Predictions of a model fitted to DFT for known or invented materials (not simulated directly).

| Compound | Symmetry | Functional | Effective mass of electrons [mₑ] |
|---|---|---|---|
| KGeSbBr6 | P312 | ML-r²SCAN+rVV10 | 0.74 |
| MgGe2Se3 | No. 71 | ML-DFT (r2SCAN) | 0.180 |
| La2BiNbO7 | No. 63 | ML-r²SCAN+rVV10 | 1.28 |
| KCrSePo | No. 160 | ML-DFT (r2SCAN) | 0.74 |
| Sc(IO3)2·2H2O | No. 61 | ML-r²SCAN+rVV10 | 3.7 |
| Cs2PuO3 | No. 36 | ML-r²SCAN+U | 15.3 |
| Ca3AsC6N5 | No. 4 | ML-DFT (r2SCAN) | 1.97 |
| Al2VCr6AuS14 | R3 | ML-r²SCAN+rVV10, without spin-orbit coupling, over all directions | 3.8 |
| Cu4Ca2V6O21 | P1 | ML-DFT (r2SCAN) | 15.9 |
| K5TiVOF12 | No. 8 | ML-DFT (r2SCAN) | 39 |
| K2WBr4F2 | C2/m | ML-r²SCAN+U+rVV10 | 17.2 |
| C22H38N2O6S2 | No. 2 | ML-r²SCAN+rVV10 | 7.3 |
| Ga2TeSe4 | No. 87 | ML-r²SCAN+rVV10 | 0.35 |
| Cs6Li3Al4Ag3As2Se9 | Ibam | ML-r²SCAN+rVV10 | 0.37 |
| ScGaN2 | P3m1 | ML-DFT (r2SCAN) | 0.50 |
| SrMnSO6 | No. 149 | ML-r²SCAN+U | 7.0 |
| Lu11Y5O24 | No. 5 | ML-DFT (r2SCAN) | 0.51 |
| BaPdS2 | Pmc21 | ML-r²SCAN+rVV10 | 0.57 |
| Ag2ZnSiTe4 | No. 121 | ML-HSE06 with spin-orbit coupling where it matters, over all directions | 0.146 |
| Ba2(O2)F2 | No. 14 | ML-DFT (r2SCAN) | 1.16 |
| AgNpAt6 | No. 12 | ML-r²SCAN+rVV10 | 3.4 |
| LiInS2 | P3m1 | ML-DFT (r2SCAN) | 0.33 |
| SrCdB8O14 | No. 6 | ML-r²SCAN+U | 0.73 |
| MnSb2S4 | No. 62 | ML-DFT (r2SCAN) | 0.61 |
| C13H11SrCl2SO5 | No. 4 | ML-r²SCAN+rVV10 | 9.0 |
| ZnCd2At6Br6 | P1 | ML-r²SCAN+rVV10 | 1.02 |
| TlYGeSe3 | No. 11 | ML-r²SCAN+rVV10 | 0.41 |
| ScAg2F5 | No. 62 | ML-DFT (r2SCAN) | 0.57 |
| Na2BeSnS4 | No. 82 | ML-DFT (r2SCAN) | 0.59 |
| CuPb2Ta2O8 | C2/c | ML-DFT (r2SCAN) | 9.5 |
| Cs5S3 | No. 87 | ML-r²SCAN, without spin-orbit coupling, over all directions | 0.73 |
| C12H13BrO3 | P21 | ML-r²SCAN+rVV10 | 7.3 |